Estimates from a network trained on simulations (not calculations).

Calculations on the interface between Zn$_3$N and a-Al$_2$O$_3$ with ML-r2SCAN (remark: a learned potential made the glass; this method failed a lab check) yield a gate electrode EWF of 3.83 eV.
Calculations on the interface between crystalline W$_3$MoC$_4$ and a-Al$_2$O$_3$, with 7 O/nm² at the interface with ML-r2SCAN (remark: a learned potential made the glass; this method failed a lab check) yield a gate electrode EWF of 4.92 eV.
With ML-r2SCAN, we obtain for the interface between PtRu and a-HfSiO$_4$, with 4.5 O/nm² at the interface (remark: a learned potential made the glass; this method failed a lab check) a gate electrode EWF of 5.86 eV.
With ML-r2SCAN, we obtain for the interface between crystalline Mo$_3$WN$_4$ and a-ZrO$_2$ (remark: a learned potential made the glass; this method failed a lab check) a gate electrode EWF of 3.99 eV.
With ML-r2SCAN, we obtain for the interface between AuTc and a-SiO$_2$ (remark: a learned potential made the glass; this method failed a lab check) a gate electrode EWF of 4.54 eV.
Calculations on the interface between La$_3$V and a-Al$_2$O$_3$ with ML-r2SCAN (remark: a learned potential made the glass; this method failed a lab check) yield a gate electrode EWF of 3.38 eV.
With ML-r2SCAN, we obtain for the interface between crystalline AlN and a-HfO$_2$ (remark: a learned potential made the glass; this method failed a lab check) a gate electrode EWF of 3.74 eV.
Calculations on AuW on amorphous HfSiO4 with ML-r2SCAN (remark: a learned potential made the glass; this method failed a lab check) yield a gate electrode EWF of 4.62 eV.
With ML-r2SCAN, we obtain for the interface between crystalline W$_3$PtN$_4$ and a-HfO$_2$ (remark: a learned potential made the glass; this method failed a lab check) a gate electrode EWF of 4.73 eV.
With ML-r2SCAN, we obtain for the interface between largely disordered Al$_3$Hf and a-SiO$_2$ (remark: a learned potential made the glass; this method failed a lab check) a gate electrode EWF of 3.87 eV.
Calculations on Sn3Hf on amorphous HfO2 with ML-r2SCAN (remark: a learned potential made the glass; this method failed a lab check) yield a gate electrode EWF of 3.97 eV.
With ML-r2SCAN, we obtain for LaTi on amorphous Al2O3 with 2 O/nm² between them (remark: a learned potential made the glass; this method failed a lab check) a gate electrode EWF of 3.24 eV.
Calculations on CoSr on amorphous HfSiO4 with ML-r2SCAN (remark: a learned potential made the glass; this method failed a lab check) yield a gate electrode EWF of 3.65 eV.
With ML-r2SCAN, we obtain for the interface between IrPd and a-Al$_2$O$_3$ (remark: a learned potential made the glass; this method failed a lab check) a gate electrode EWF of 4.89 eV.
Calculations on the interface between crystalline Hf$_3$AlC$_4$ and a-ZrO$_2$, with 7 O/nm² at the interface with ML-r2SCAN (remark: a learned potential made the glass; this method failed a lab check) yield a gate electrode EWF of 3.78 eV.
Calculations on the interface between Ta$_3$Pt and a-ZrO$_2$ with ML-r2SCAN (remark: a learned potential made the glass; this method failed a lab check) yield a gate electrode EWF of 3.97 eV.